Machine-learning estimates, not calculations

Within ML-r2SCAN+rVV10, TiH2(101) grown on Ti3Se4(10-10) is found to have a work of separation per unit area of 1.3 J/m^2.